# Values estimated by a neural network for possibly hypothetical materials (not calculations)

We ran ML-r2SCAN on the (13-1) facet of Zr6Nd2Te3S in P2_1/c and found that its E_vac − E_F is 3.33 eV. We ran ML-r2SCAN on Zn6MoNb2 in P-3m1 and found that its estimated band-gap energy is 0.00 eV. When a film of ZrBi on silicon(110), with Ge segregation is calculated with ML-r2SCAN with HSE06 band edges (remark: this method failed a lab check), the n-SBH is 0.34 eV. When Ca2OSe in P4/nmm is calculated with ML-r2SCAN+rVV10, the estimated band-gap energy is 2.89 eV. When an amorphous SiO2/HfO2 gate stack with 3.6×10¹⁴ cations/cm² in its 50% Ca–50% Ra oxide dipole layer is calculated with ML-r2SCAN (remark: a learned potential made the glass; this method failed a lab check; the HfO2 is largely crystalline), the threshold-voltage change (ΔV_TH) is -1.051 V. When the Zn0.5625Cd0.4375Se–In0.25Al0.75As0.6875Sb0.3125 heterointerface, (001) orientation, at the in-plane lattice constant of In0.75Al0.25As is calculated with ML-HSE06 + SOC (remark: this method failed a lab check), the CBO (In0.25Al0.75As0.6875Sb0.3125 − Zn0.5625Cd0.4375Se) is 0.70 eV. When W3TeS5 in P-62m is calculated with ML-r2SCAN, the optical dielectric constant calculated with r2SCAN is 11.3. When RuZrHf2 in P4/mmm is calculated with ML-r2SCAN, the shear modulus μ is 69 GPa. When amorphous Ti0.8Be0.2O1.8 on InP is calculated with ML-r2SCAN with hybrid band edges (remark: a learned potential made the glass; this method failed a lab check), the conduction band offset (CBO, Ti0.8Be0.2O1.8 minus InP) is 1.29 eV. We ran ML-r2SCAN with hybrid band edges on the a-Mg0.8Sc0.2O1.1/germanium interface (remark: a learned potential made the glass; this method failed a lab check) and found that its conduction band offset (CBO, Mg0.8Sc0.2O1.1 minus Ge) is 2.49 eV. When Ca(i) migration in orthorhombic antiperovskite Ca3SiO in Pnma (ion charge: 2, path: the easiest) is calculated with ML-HSE06 on a learned potential's paths, the migration barrier E_m is 0.24 eV. When interstitial H (H(i)) in AlIn3N4 in Cm is calculated with ML-DD-RSH-CAM (remark: further charges may be stable), the (+/0) thermodynamic transition level above the valence band edge is 1.51 eV.